Surrogate-model predictions

trigonal Co2AlSi2 (11-20)/monoclinic gallium oxide (100) interface by estimated r2SCAN+rVV10 (remark: this method failed a lab check: work of separation) => interface separation energy 0.63 J/m2
cubic calcium (100)/hexagonal ruthenium (10-11) interface by estimated r2SCAN+rVV10 => interface separation energy 2.57 J/m2
cubic YAg (100)/tetragonal barium trisulfide (001) interface by estimated r2SCAN+rVV10 (remark: this method failed a lab check: work of separation) => interface separation energy 3.97 J/m2
P63/mmc Ti2AlC(0001) on Pm-3m LaCd(100) by estimated r2SCAN+rVV10 => interface separation energy 2.78 J/m2
Pm-3m LaCd(111) on P63/mmc Li3P(0001) by estimated r2SCAN+rVV10 (remark: this method failed a lab check: work of separation) => interface separation energy 1.13 J/m2
monoclinic magnesium metavanadate (001)/tetragonal Sr4As2O (001) interface by estimated r2SCAN+rVV10 => interface separation energy 1.76 J/m2
tungsten disilicide (101) covered by Al3Sc (111) by estimated r2SCAN+rVV10 (remark: this method has passed no lab check, and failed one on pairs that react) => work of interfacial separation per unit area 2.73 J/m2
cubic TiRe (110)/orthorhombic nickel monoboride (110) interface by estimated r2SCAN+rVV10 => interface separation energy 4.67 J/m2